A fitted model's guesses for possibly hypothetical materials (not first-principles results):

Q: What does ML-r²SCAN+rVV10 give for Ba2GeS4 (space group P21/m)?
A: The estimated band gap is 2.83 eV.

Q: What does ML-r²SCAN+U give for CsRbSr₂Hg₂F₁₀ (space group P2₁)?
A: The shear modulus is 15.4 GPa.

Task: estimate the ML-r²SCAN, quasi-harmonic to first order result for Li₄CaMg₂Ge₂N₆ (space group P1̄).
Answer: mean linear thermal expansion at 300 K by r2SCAN 12.3 10⁻⁶/K

Q: What does an ML model of a dielectric-dependent hybrid + SOC give for La0.5Y0.5InO3/KTaO3 on KTaO3(001) (remark: this method failed a lab check)?
A: The electron barrier from the first layer into the second is -1.31 eV.

Task: estimate the ML-r²SCAN+rVV10 result for a hexagonal TaB₂ (0001)/tetragonal La₂O₂Te (101) stack (remark: this method failed a lab check).
Answer: work of separation 0.89 J/m²

Q: What does ML-HSE06 on a learned potential's paths give for Pb migration by the vacancy mechanism in Pb3Ga3Ge2SbO14 (space group P321) (charge: 2, path: the easiest)?
A: The migration barrier is 1.76 eV.

Task: estimate the ML-r²SCAN+D3 result for As₂₇Sb₁₁Te₆₂ glass (remark: a learned potential made the glass).
Answer: formation energy 0.09 eV/atom

Task: estimate the ML-HSE06 hybrid DFT result for NbVNiSnO₈ (space group I4/mcm).
Answer: estimated band gap 2.89 eV